Estimates from a network trained on simulations for possibly hypothetical materials (not calculations).

ML-r²SCAN+rVV10 with HSE06 band edges run on fcc Al(100) contact to tetragonal ZnGeAs2(100) (remark: this method failed a lab check) finished: electron barrier = 0.7 eV
ML-r²SCAN+rVV10 with HSE06 band edges run on P6/mmm AlB2(0001) on F-43m CdS(110) (remark: this method failed a lab check) finished: electron barrier = -0.1 eV
ML-r²SCAN+rVV10 with HSE06 band edges run on bcc Nb(110) contact to tetragonal TeO2(110) (remark: this method failed a lab check) finished: electron barrier = 1.7 eV
ML-r²SCAN+rVV10 with HSE06 band edges run on fcc Pd(100) contact to rhombohedral AgInO2(01-12) (remark: this method failed a lab check) finished: electron barrier = 0.2 eV
ML-r²SCAN+rVV10 with HSE06 band edges run on P41212 Ti5Si4(101) on Fm-3m CdF2(111) (remark: this method failed a lab check) finished: electron barrier = 0.2 eV
ML-r²SCAN+rVV10 with HSE06 band edges run on cubic RhSi(100) contact to MoSi2-type OsAl2(101) (remark: this method failed a lab check) finished: electron barrier = 0.9 eV
ML-r²SCAN+rVV10 with HSE06 band edges run on body-centered tetragonal In(101) contact to rhombohedral LaCuO2(01-12) (remark: this method failed a lab check) finished: electron barrier = 1.4 eV
ML-r²SCAN+rVV10 with HSE06 band edges run on Fm-3m Al(100) on I41/amd Mg2NF(001) (remark: this method failed a lab check) finished: electron barrier = 1.3 eV
ML-r²SCAN+rVV10 with HSE06 band edges run on rhombohedral Sb(0001) contact to orthorhombic antiperovskite Ba3GeO(010) (remark: this method failed a lab check) finished: electron barrier = 0.5 eV
ML-r²SCAN+rVV10 with HSE06 band edges run on rock-salt NdTe(100) contact to cubic LaP(100) (remark: this method failed a lab check; 4f levels left out) finished: electron barrier = -0.5 eV
ML-r²SCAN+rVV10 with HSE06 band edges run on hexagonal WC(10-10) contact to olivine-type BeAl2O4(100) (remark: this method failed a lab check) finished: electron barrier = 5.5 eV
ML-r²SCAN+rVV10 with HSE06 band edges run on Im-3m V(100) on Cmcm MgTi2O5(001) (remark: this method failed a lab check) finished: electron barrier = 0.5 eV
ML-r²SCAN+rVV10 with HSE06 band edges run on TiSi2(111) (Fddd) contact to monoclinic Ga2O3(100) (remark: this method failed a lab check) finished: electron barrier = 0.3 eV
ML-r²SCAN+rVV10 with HSE06 band edges run on monoclinic HfTe3(001) contact to monoclinic BiSe2(10-1) (remark: this method failed a lab check) finished: electron barrier = 0.6 eV
ML-r²SCAN+rVV10 with HSE06 band edges run on cubic V3Sn(111) contact to orthorhombic Ca2Ga2O5(010), fit 2 (remark: this method failed a lab check) finished: electron barrier = 0.5 eV
ML-r²SCAN+rVV10 with HSE06 band edges run on hexagonal Co(0001) contact to cubic SiC2N4(111) (remark: this method failed a lab check) finished: electron barrier = 2.8 eV
ML-r²SCAN+rVV10 with HSE06 band edges run on orthorhombic Zr2Se(010) contact to orthorhombic Sc2Se3(001) (remark: this method failed a lab check) finished: electron barrier = 0.2 eV
ML-r²SCAN+rVV10 with HSE06 band edges run on Pm-3m SrHg(100) on I-42d ZnGeAs2(100) (remark: this method failed a lab check) finished: electron barrier = 0.5 eV
ML-r²SCAN+rVV10 with HSE06 band edges run on L10 MnPt(001) contact to tetragonal Bi2OS2(001) (remark: this method failed a lab check) finished: electron barrier = -0.5 eV
ML-r²SCAN+rVV10 with HSE06 band edges run on delafossite PtCoO2(0001) contact to SiO2(100) (I-42d) (remark: this method failed a lab check) finished: electron barrier = 3.7 eV
ML-r²SCAN+rVV10 with HSE06 band edges run on orthorhombic LaRh(010) contact to cubic Cs2SnCl6(111) (remark: this method failed a lab check) finished: electron barrier = 0.0 eV
ML-r²SCAN+rVV10 with HSE06 band edges run on L12 CuAu3(100) contact to trigonal Hf2N2S(01-11) (remark: this method failed a lab check) finished: electron barrier = 0.5 eV
ML-r²SCAN+rVV10 with HSE06 band edges run on hexagonal SrPd5(10-10) contact to cubic SrO(100) (remark: this method failed a lab check) finished: electron barrier = 2.7 eV
ML-r²SCAN+rVV10 with HSE06 band edges run on β′-TaRu(111) contact to tetragonal CuGaS2(110) (remark: this method failed a lab check) finished: electron barrier = 0.9 eV